Machine-learning estimates, not calculations

surrogate r2SCAN+rVV10 predicts that Ir (111) deposited on ZnAl<sub>2</sub>S<sub>4</sub> (111) (remark: this method failed a lab check: work of separation) has a work of separation of 1.9 J m-2. surrogate r2SCAN+rVV10 predicts that LaH<sub>2</sub> (110) deposited on ThNiSn (110) (remark: this method failed a lab check: work of separation) has a work of separation of 1.35 J m-2. surrogate r2SCAN+rVV10 gives PtGe (101) deposited on PbF<sub>2</sub> (111) (remark: this method failed a lab check: work of separation) a work of separation of 0.57 J m-2. surrogate r2SCAN+rVV10 gives Th (110) deposited on ZnWO<sub>4</sub> (010) (remark: this method failed a lab check: work of separation) a work of separation of 1.84 J m-2. surrogate r2SCAN+rVV10 predicts that P63/mmc NbSe2(0001) on I-42d AgInTe2(110) (remark: this method failed a lab check: work of separation) has a work of separation of 0.27 J m-2. surrogate r2SCAN+rVV10 predicts that PdSi (011) deposited on YSi (010) has a work of separation of 2.28 J m-2. surrogate r2SCAN+rVV10 predicts that YCo<sub>5</sub> (0001) deposited on GeSb<sub>2</sub>Te<sub>4</sub> (0001) (remark: this method failed a lab check: work of separation) has a work of separation of 1.61 J m-2. surrogate r2SCAN+rVV10 gives K<sub>2</sub>O (110) deposited on SnSe (111) [Cmcm] a work of separation of 1.13 J m-2. surrogate r2SCAN+rVV10 predicts that Ir (111) deposited on InOF (011) (remark: this method failed a lab check: work of separation) has a work of separation of 1.27 J m-2. surrogate r2SCAN+rVV10 predicts that YInO<sub>3</sub> (10-10) deposited on ZnGa<sub>2</sub>Te<sub>4</sub> (100) has a work of separation of 0.41 J m-2. surrogate r2SCAN+rVV10 gives Be (0001) deposited on trigonal La<sub>2</sub>O<sub>3</sub> (0001) (remark: this method failed a lab check: work of separation) a work of separation of 1.36 J m-2. surrogate r2SCAN+rVV10 gives PtGe<sub>2</sub> (110) deposited on Nb<sub>2</sub>Se (001) a work of separation of 1.11 J m-2.